formula; space group; method; result
Cr₃MnTa₂; R-3m; ML-r2SCAN meta-GGA; magnetization M 0.031 μB per atom
GeSi₂TaTi₂Y₃; P-3m1; ML-r2SCAN meta-GGA; R(550 nm) 47.5 %
O₃PdZn; R-3c; ML-r2SCAN shifted to the HSE06 gap; predicted onset–gap separation (E_onset − E_gap) 0.185 eV
Au₂Cu₃La₂₁Si₆Zn₁₂; R-3m; ML-r2SCAN meta-GGA; smallest principal plasma frequency 1.42 eV